Machine-learning estimates, not calculations

* Pm-3n Mo3Ga(110) on Fm-3m Rb2PtCl6(110): ML-predicted r2SCAN+rVV10 (remark: this method failed a lab check: work of separation) work of separation 1.94 J/m²
* Im-3m Ir3Ge7(100) on Pa-3 FeS2(100): ML-predicted r2SCAN+rVV10 (remark: this method failed a lab check: work of separation) work of separation 1.51 J/m²
* Pd₃S (110) on TaB₂ (10-11): ML-predicted r2SCAN+rVV10 work of separation 2.58 J/m²
* Pt₂Ge (11-21) on BaF₂ (111): ML-predicted r2SCAN+rVV10 (remark: this method failed a lab check: work of separation) work of separation 0.55 J/m²
* Ir (110) on SnS (100): ML-predicted r2SCAN+rVV10 (remark: this method failed a lab check: work of separation) work of separation 2.47 J/m²
* Im-3m Ta(110) on Pnma ZrGe(001): ML-predicted r2SCAN+rVV10 work of separation 3.64 J/m²
* Ti (0001) deposited on CuAl2-type Ni₂B (101): ML-predicted r2SCAN+rVV10 (remark: this method has passed no lab check, and failed one on pairs that react) work of separation 5.33 J/m²
* VB₂ (10-12) on PbTe (111): ML-predicted r2SCAN+rVV10 (remark: this method failed a lab check: work of separation) work of separation 1.68 J/m²
* HoS (100) on BeTe (110): ML-predicted r2SCAN+rVV10 (remark: this method failed a lab check: work of separation) work of separation 0.73 J/m²
* Fm-3m Co2MnSi(111) on P4/mmm MnAl(001): ML-predicted r2SCAN+rVV10 work of separation 4.58 J/m²
* Ga (010) deposited on N-ended TaN (11−21) (ε-TaN type): ML-predicted r2SCAN+rVV10 (remark: this method has passed no lab check, and failed one on pairs that react) work of separation 2 J/m²
* La (111) deposited on lithium niobate-type LiTaO₃ (11−20): ML-predicted r2SCAN+rVV10 (remark: this method failed a lab check: a work of adhesion's change between two substrates) work of separation 1.8 J/m²
* Cu₂O (110) on Ag₂GeO₃ (001): ML-predicted r2SCAN+rVV10 work of separation 1.73 J/m²
* C2/m Ni3Sn4(20-1) on Cmc21 Cs2S3(110): ML-predicted r2SCAN+rVV10 (remark: this method failed a lab check: work of separation) work of separation 0.54 J/m²
* R-3 Pd20Te7(11-20) on P42/mnm SnO2(100): ML-predicted r2SCAN+rVV10 (remark: this method failed a lab check: work of separation) work of separation 0.78 J/m²
* MgGeP₂ (110) on SeO₂ (100): ML-predicted r2SCAN+rVV10 work of separation 0.58 J/m²
* HfRu (100) on K₂PdCl₄ (111): ML-predicted r2SCAN+rVV10 (remark: this method failed a lab check: work of separation) work of separation 2.65 J/m²
* NiAl (111) on K₂PdCl₄ (100): ML-predicted r2SCAN+rVV10 (remark: this method failed a lab check: work of separation) work of separation 0.85 J/m²
* Nb₃Au (100) on hexagonal GaN (10-10): ML-predicted r2SCAN+rVV10 (remark: this method failed a lab check: work of separation) work of separation 3.41 J/m²
* RuAl (110) deposited on δ-MoN-type MoN (0001): ML-predicted r2SCAN+rVV10 (remark: this method has passed no lab check, and failed one on pairs that react) work of separation 3.49 J/m²
* Pd (111) deposited on BaO-ended cubic perovskite-type BaZrO₃ (001): ML-predicted r2SCAN+rVV10 (remark: this method failed a lab check: a work of adhesion's change between two substrates) work of separation 1.03 J/m²
* Ir (111) deposited on molybdenum disilicide-type MoSi₂ (110): ML-predicted r2SCAN+rVV10 (remark: this method has passed no lab check, and failed one on pairs that react) work of separation 4.63 J/m²
* LaSb (100) on FePt (101): ML-predicted r2SCAN+rVV10 work of separation 2.17 J/m²
* P63/mcm Zr5Al3C(0001) on Fd-3m ScNi2(111): ML-predicted r2SCAN+rVV10 work of separation 3.97 J/m²
* TiSi₂ (010) (Fddd) on TaN (10-11) (P-6m2): ML-predicted r2SCAN+rVV10 work of separation 3.43 J/m²
* TiAl₃ (001) on TaP (001): ML-predicted r2SCAN+rVV10 work of separation 4.46 J/m²
* Ti (10-10) on PdAs₂ (100): ML-predicted r2SCAN+rVV10 work of separation 3.64 J/m²
* P63/mmc Ti3Al(0001) on I41/amd LuPO4(110): ML-predicted r2SCAN+rVV10 (remark: this method failed a lab check: work of separation) work of separation 1.76 J/m²
* Pnnm Ti2Se(010) on Fm-3m Co(110): ML-predicted r2SCAN+rVV10 work of separation 4.05 J/m²
* Mo₃Si (100) on LaSn₃ (111): ML-predicted r2SCAN+rVV10 work of separation 2.72 J/m²
* CdZnTe₂ (112) [zincblende (110)] on Zn₂SnO₄ (100) [spinel (110)]: ML-predicted r2SCAN+rVV10 work of separation 0.95 J/m²
* HoS (100) on MoP (0001): ML-predicted r2SCAN+rVV10 work of separation 2.64 J/m²